compound	theory	predicted first layer's gap [eV]
AlAs1−xSbx (x = 0.625)/In0.8125Al0.1875As0.125P0.875 heterojunction grown on ZnS0.375Te0.625(110)	ML-HSE06 + spin-orbit coupling	1.17
AlAs/In0.4375Al0.25Ga0.3125P heterojunction grown on GaAs(001)	ML-HSE06 + spin-orbit coupling	1.97
InxAl1−xN (x = 0.0625)/InxAl1−xN (x = 0.25) heterojunction grown on InN(0001)	ML-HSE06 + spin-orbit coupling	1.89
Al0.8125Ga0.1875P/AlAs0.4375P0.5625 on GaAs(110)	ML-HSE06 + spin-orbit coupling	1.98
AlSb/Al0.25Ga0.75As0.1875Sb0.8125 heterojunction grown on InAs(001)	ML-HSE06 + spin-orbit coupling	1.40
AlAs/In0.3125Al0.6875As0.6875P0.3125 heterojunction grown on Si0.75Ge0.25(001)	ML-HSE06 + spin-orbit coupling	1.64
InxAl1−xAs (x = 0.875)/InxAl1−xAs (x = 0.625) heterojunction grown on InP(001)	ML-HSE06 + spin-orbit coupling	0.60
Si0.90625Sn0.09375/Si0.9375Ge0.0625 on Si0.75Ge0.25(001)	ML-HSE06 + spin-orbit coupling	0.81
InxAl1−xP (x = 0.3125)/GaAs heterojunction grown on InP(110)	ML-HSE06 + spin-orbit coupling	1.71
GaAs1−xSbx (x = 0.5)/HgTe heterojunction grown on ZnTe(001)	ML-HSE06 + spin-orbit coupling	0.362
CdSe/Cd0.25Mg0.75S0.4375Se0.5625 heterojunction grown on CdSe0.6875Te0.3125(110)	ML-HSE06 + spin-orbit coupling	1.25
In0.3125Ga0.6875P/In0.125Ga0.875As0.6875Sb0.3125 on AlP0.75Sb0.25(001)	ML-HSE06 + spin-orbit coupling	2.01
Hg0.4375Mg0.5625S0.4375Te0.5625/Al0.9375Ga0.0625As0.25Sb0.75 on GaSb(001)	ML-HSE06 + spin-orbit coupling	1.31
In0.1875Al0.75Ga0.0625As/In0.125Al0.875As0.75P0.25 heterojunction grown on GaAs(001)	ML-HSE06 + spin-orbit coupling	1.82
GaAs/GaAs1−xPx (x = 0.5625) heterojunction grown on GaAs0.9375P0.0625(001)	ML-HSE06 + spin-orbit coupling	1.32
InxGa1−xAs (x = 0.6875)/InxAl1−xAs (x = 0.625) heterojunction grown on GaSb(001)	ML-HSE06 + spin-orbit coupling	0.234